Surrogate-model predictions

{"compound": "P6/mmm LaZn5(0001) on R-3c NdAlO3(0001)", "method": "estimated r2SCAN+rVV10", "remark": "this method failed a lab check: work of separation", "work of separation [J/m²]": 1.3}
{"compound": "Fddd TiGe2(010) on R-3m RbNdS2(0001)", "method": "estimated r2SCAN+rVV10", "remark": "this method failed a lab check: work of separation", "work of separation [J/m²]": 0.3}
{"compound": "interface between Re(0001) and FeSi-type RhSi(001)", "method": "estimated r2SCAN+rVV10", "remark": "this method has passed no lab check, and failed one on pairs that react", "work of separation [J/m²]": 4}
{"compound": "trigonal SrMg₂As₂(0001) on rhombohedral SbI₃(0001)", "method": "estimated r2SCAN+rVV10", "work of separation [J/m²]": 0.5}
{"compound": "fcc Cu(110) on wurtzite-derived Zn₂PN₃(100)", "method": "estimated r2SCAN+rVV10", "remark": "this method failed a lab check: work of separation", "work of separation [J/m²]": 1.7}
{"compound": "bct In(110) on rhombohedral RbDyO₂(101̄1)", "method": "estimated r2SCAN+rVV10", "remark": "this method failed a lab check: work of separation", "work of separation [J/m²]": 0.8}
{"compound": "Pm-3n Cr3Si(100) on Fdd2 Y3Ge5(001)", "method": "estimated r2SCAN+rVV10", "work of separation [J/m²]": 2.8}
{"compound": "interface between Sr(111) and Y-ended aluminium diboride-type YB₂(112̄1)", "method": "estimated r2SCAN+rVV10", "remark": "this method has passed no lab check, and failed one on pairs that react", "work of separation [J/m²]": 1.1}
{"compound": "Cmcm Fe3Al2Si4(010) on R-3m CdCN2(01-12)", "method": "estimated r2SCAN+rVV10", "remark": "this method failed a lab check: work of separation", "work of separation [J/m²]": 1.4}
{"compound": "monoclinic TaSe₃(001) on hexagonal Re(101̄1)", "method": "estimated r2SCAN+rVV10", "work of separation [J/m²]": 2.7}
{"compound": "body-centered cubic Li(111) on tetragonal CoGa₃(111)", "method": "estimated r2SCAN+rVV10", "work of separation [J/m²]": 1.9}
{"compound": "rhombohedral Y₂C(0001) on hexagonal Ti(101̄0)", "method": "estimated r2SCAN+rVV10", "work of separation [J/m²]": 2.5}
{"compound": "Pm-3m TiRu(100) on C2/m Nb2Se(100)", "method": "estimated r2SCAN+rVV10", "work of separation [J/m²]": 3.2}
{"compound": "α-Li₃N(112̄0) on hexagonal ZnO(112̄0)", "method": "estimated r2SCAN+rVV10", "work of separation [J/m²]": 1.9}
{"compound": "orthorhombic MoP₂(010) on trigonal La₂O₂Se(011̄1)", "method": "estimated r2SCAN+rVV10", "remark": "this method failed a lab check: work of separation", "work of separation [J/m²]": 0.9}
{"compound": "L12 Ni₃Si(111) on hexagonal Ta₂GaC(0001)", "method": "estimated r2SCAN+rVV10", "work of separation [J/m²]": 5.3}
{"compound": "rhombohedral Ti₂O₃(0001) on β-Li₃Sb(111)", "method": "estimated r2SCAN+rVV10", "remark": "this method failed a lab check: work of separation", "work of separation [J/m²]": 0.8}
{"compound": "R32 Ni3S2(01-12) on P63/mcm Sc5Si3(10-10)", "method": "estimated r2SCAN+rVV10", "work of separation [J/m²]": 3.7}
{"compound": "trigonal HfSe₂(0001) on monoclinic BiO₂(111)", "method": "estimated r2SCAN+rVV10", "work of separation [J/m²]": 0.6}
{"compound": "interface between La(111) and N-ended TaN(112̄1) (ε-TaN type)", "method": "estimated r2SCAN+rVV10", "remark": "this method has passed no lab check, and failed one on pairs that react", "work of separation [J/m²]": 3.1}
{"compound": "cubic Mg₂Sn(110) on cubic BaTe(100)", "method": "estimated r2SCAN+rVV10", "work of separation [J/m²]": 0.5}
{"compound": "orthorhombic Bi₂S₃(100) on chalcopyrite MgGeP₂(110)", "method": "estimated r2SCAN+rVV10", "work of separation [J/m²]": 0.6}
{"compound": "tetragonal Y₂BiO₂(001) on L12 ScRh₃(100)", "method": "estimated r2SCAN+rVV10", "work of separation [J/m²]": 3.5}
{"compound": "Fd-3m LaRh2(111) on I-4 InPS4(100)", "method": "estimated r2SCAN+rVV10", "remark": "this method failed a lab check: work of separation", "work of separation [J/m²]": 3.1}